Estimates, from a fitted model

SrFe₀.₁₆Ga₃.₈₄O₇ features an ML-estimated band gap of 4.50 eV.
Y₂Pd₀.₂Pt₁.₈O₇ features an ML-estimated band gap of 1.73 eV.
BaNi(GeO₃)₂ (C2/c) features an ML-estimated band gap of 3.78 eV.
CaCoP₁.₉As₀.₁O₇ features an ML-estimated band gap of 4.36 eV.